Pd3Ta2Se8 (Pbam, #55), nitrogen-on-selenium substitution by ML-HSE06 hybrid DFT (remark: further charges may be stable) -> ε(0/−1) − E_v 0.5 eV
TmCsS2 (R-3m, #166), cesium-site vacancy by ML-r2SCAN+rVV10 with HSE06 band edges (remark: further charges may be stable; 4f levels left out) -> ε(0/−1) − E_v 0.3 eV